For comparison, LiGe2BrO7 has an ML-estimated bulk modulus K of 43 GPa.